ML estimates for known or invented materials:

When Ti4CN in C2/m, no. 12 is calculated with ML-r2SCAN meta-GGA, the transverse speed of sound is 3.93 km/s.